All results below come from a machine-learned surrogate that estimates what the named method would give; none is a calculation or measurement. Some random noise has been added.

Question: For Br at a site normally held by O immediately neighbouring a vacancy left by a missing Zr atom in HfZrO4, what is the binding energy (energy released when two neutral defects form a neutral pair) in surrogate HSE06? Answer: about 6.75 eV.
The surrogate HSE06 number for the defect binding energy (pair and separate parts all uncharged, positive means bound) of the first-neighbour pair formed by one Sn atom in place of a host Al atom and a single Cu atom replacing Al in LaAlO3 is 4.24 eV.
Method: surrogate HSE06; property: association energy (energy released on pairing, with all species neutral); structure: a complex of Cl at an interstitial site and one Ag atom in an interstitial position at nearest-neighbour separation in Al2O3 (C2/m); value: 4.53 eV.
Turning to the defect formed when a vacant Ga site captures a single Ta interstitial in zinc-blende GaP, the surrogate HSE06 pair stabilization energy (energy saved by combining two neutral defects into a neutral complex) amounts to 4.96 eV.
We consider one Te atom in place of a host P atom next to As on the P sublattice in InP (F-43m), for which the surrogate HSE06 neutral-pair binding energy is 0.5 eV.
The short answer is that the surrogate HSE06 binding energy (drop in energy from two distant neutral defects to one neutral pair) for a pair of adjacent defects in monolayer MoS2 comprising an adsorbed Ti atom and N occupying one S site is 2.95 eV.
The surrogate HSE06 data give the pair binding energy (energy of the isolated neutral defects minus that of the neutral pair) for the nearest-neighbour pair of Au on the La sublattice and Ru at an interstitial site in hexagonal La2O3 as 4.6 eV.
Checked the surrogate HSE06 pair binding energy (neutral charge states, negative if unbound) for the nearest-neighbour configuration of the Sb_Cd substitutional defect and Ba on the Cd sublattice in CdTe (F-43m) and got 0.7 eV.
If surrogate HSE06 is used for a pair of adjacent defects in BeO comprising one Cr atom in an interstitial position and the Zn_i defect, the resulting binding energy (cost of moving the two defects far apart, all species neutral) is -0.2 eV.
Density functional theory with surrogate HSE06 puts the binding energy (neutral pair relative to its separate neutral parts, positive if bound) for the nearest-neighbour pair of the Pt_i defect and the O vacancy in HfSiO4 at 5.5 eV.
For a complex of N substituting for Te and an empty Cd lattice site at nearest-neighbour separation in zinc-blende CdTe, the complex binding energy (sum of the two neutral formation energies minus that of the neutral pair) expected from surrogate HSE06 is -0.5 eV.
The pairing energy (isolated neutral defects minus neutral pair, positive if bound) obtained with surrogate HSE06 for H at an interstitial site as a nearest neighbour of a single Cr atom replacing Ga in GaN is 0.73 eV.
Result for HfO2 (Pca21) with the Au-on-Hf substitution sitting right next to a single F atom replacing O, surrogate HSE06 level, pairing energy (isolated neutral defects minus neutral pair, positive if bound): 4.7 eV.
Next is the 1NN complex of Se on the O sublattice with the Ni_Ge substitutional defect in GeO2 (P3121), where surrogate HSE06 puts the defect binding energy (pair and separate parts all uncharged, positive means bound) at 1.98 eV.
With surrogate HSE06, the pair binding energy for an extra Ni atom between lattice sites next to the Cu interstitial in bixbyite In2O3 (remark: all defects neutral) is 0.06 eV.
The surrogate HSE06 data give the binding energy for Zr on the Hf sublattice in the first coordination shell of the Ni-on-Si substitution in hafnon, HfSiO4 (remark: all defects neutral) as 0.35 eV.
The surrogate HSE06 binding energy (drop in energy from two distant neutral defects to one neutral pair) for the nearest-neighbour pair of substitutional N on the O site and the Cr_i defect in crystalline InGaZnO4, with Ga and Zn ordered in rows is about 3.5 eV.
Entry for the B interstitial and a single Mg atom replacing Ga side by side in zinc-blende GaP: surrogate HSE06 pair dissociation energy (energy needed to split the neutral pair into isolated neutral defects) = 2.4 eV.
